Li₂KSb (Fm3̄m) by ML-HSE06 -> electronic dipole polarizability 14.0 Å³ per formula unit
U₂Sc₄La₂Ca₄O₁₉ (P2₁/c) by ML-r2SCAN shifted to the HSE06 gap+SOC -> birefringence Δn at long wavelengths 0.0271
Zn₅V₄Ba (P4/mmm) by ML-r2SCAN -> ρλ product along the best axis 17.5 ×10⁻¹⁶ Ω m²
Hf2Mg5In12Sn5 (Pmc21) by ML-r2SCAN -> phonon free energy at 100 K 10.9 meV/atom